Estimates, from a fitted model

For each compound: ML-estimated band gap [electronvolts]; ML-estimated melting point [K]; ML-estimated bulk modulus [gigapascals]; ML-estimated thermal conductivity [W/m·K]
Ba₄V₂Pd₆O₂₁ | 1.40, 1395, 81, 2.44
Sb0.053P0.947Ga | 2.09, 1544, 84, 33.2
MoS₀.₃₂Se₁.₆₈ | 1.62, 1456, 48.0, 22.5
Si₀.₅₃Sn₀.₄₇Te | 0.69, 811, 31.2, 1.19
TbNb₀.₅Ta₀.₅O₄ | 4.41, 2135, 168, 2.34
Ba₂.₇Bi₂O₉Sr₀.₃Te | 2.36, 1566, 101, 0.99
Cu2Zn0.47Cd0.53SnS4 [I-4] | 1.38, 1224, 68, 2.97
Ge₃IrO₈ | 2.24, 1463, 224, 12.5
Yb(SiS2)2 | 1.88, 1341, 38.8, 2.03
MgSe₀.₉₅As₀.₀₅ | 4.10, 1740, 63, 2.72
Tl₀.₂K₀.₈AsSe₂ | 1.74, 722, 17.3, 0.61
CsCuZrSe₂.₉Ba₀.₁ | 0.92, 1351, 35.3, 0.68
K₃Rb₃Cd₃Sb₂Br₁₈ | 2.92, 662, 13.3, 0.300
Na₂Se₀.₇₅O₀.₂₅ | 2.24, 1189, 30.2, 2.84
Dy₂BaS₄ [Pnma] | 2.85, 1984, 66, 1.56
GaS₂ | 2.73, 1109, 30.2, 4.11